# Learned estimates of DFT results for known or invented materials

crystal & theory & unrelaxed work of separation [J/m²] \\
\hline
1L MoSe$_{2}$/WSi$_{2}$ (110) interface & ML-r2SCAN+rVV10 & 0.8 \\
monolayer SnSe2 on ZrSiTe & ML-r2SCAN+rVV10 & 0.3 \\
monolayer TiS3 on AuAl2(111) & ML-r2SCAN+rVV10 & 1.7 \\
1L MoSSe (S side down)/Sn (101) interface & ML-r2SCAN+rVV10 & 0.4 \\
1L PtS$_{2}$/Hf (10$\bar{1}$0) interface & ML-r2SCAN+rVV10 & 6.4 \\
1L SnO/IrO$_{2}$ (110) interface & ML-r2SCAN+rVV10 & 2.1 \\
1L ZrNCl/Ir (110) interface & ML-r2SCAN+rVV10 & 0.6 \\
1L MoSSe (S side down)/Ti$_{2}$CCl$_{2}$ interface & ML-r2SCAN+rVV10 & 0.3 \\
1L phosphorene/Ti$_{3}$C$_{2}$Cl$_{2}$ interface & ML-r2SCAN+rVV10 & 0.3 \\
monolayer h-BN on Cd(0001) & ML-r2SCAN+rVV10 & 0.3 \\
1L Bi$_{2}$Te$_{3}$/Mo (100) interface & ML-r2SCAN+rVV10 & 3.9 \\
1L BiOCl/Ru (10$\bar{1}$1) interface & ML-r2SCAN+rVV10 & 0.6 \\
1L antimonene/Ga (010) interface & ML-r2SCAN+rVV10 & 1.0 \\
1L BiOCl/TiSe$_{2}$ interface & ML-r2SCAN+rVV10 & 0.2 \\
1L WSe$_{2}$/TaN (110) interface & ML-r2SCAN+rVV10 & 1.2 \\
1L InSe/Ru (10$\bar{1}$0) interface & ML-r2SCAN+rVV10 & 3.7 \\
1L MoSi$_{2}$N$_{4}$/Sc (0001) interface & ML-r2SCAN+rVV10 & 0.8 \\
monolayer WS2 on IrTe2 & ML-r2SCAN+rVV10 & 0.3 \\
monolayer Bi2Se3 on Ag(100) & ML-r2SCAN+rVV10 & 0.8 \\
monolayer α-In2Se3 (tetrahedral In down) on Sn(100) & ML-r2SCAN+rVV10 & 0.3 \\
1L SnSe/AuAl$_{2}$ (111) interface & ML-r2SCAN+rVV10 & 1.2 \\
monolayer MoSi2N4 on IrTe2 & ML-r2SCAN+rVV10 & 0.3 \\
monolayer PbI2 on Pt(100) & ML-r2SCAN+rVV10 & 1.5 \\
monolayer arsenene on Cr(100) & ML-r2SCAN+rVV10 & 4.9 \\